Estimated by a model fitted to DFT

estimated r²SCAN+rVV10 gives orthorhombic AuSn4(001) on trigonal tin diselenide (0001) (remark: this method failed a lab check: work of separation) a work of separation of 0.49 J/m².
estimated r²SCAN+rVV10 predicts that orthorhombic strontium pyroniobate (010) on orthorhombic dicalcium silicate (100) has a work of separation of 1 J/m².
estimated r²SCAN+rVV10 gives Ti(0001) on NbB(010) (CrB structure) (remark: this method has passed no lab check, and failed one on pairs that react) a work of separation of 4.64 J/m².
estimated r²SCAN+rVV10 gives ZrO2-terminated barium zirconate (001) (cubic perovskite type) covered by titanium nitride (001) (remark: this method failed a lab check: a work of adhesion's change between two substrates) a work of separation of 1.01 J/m².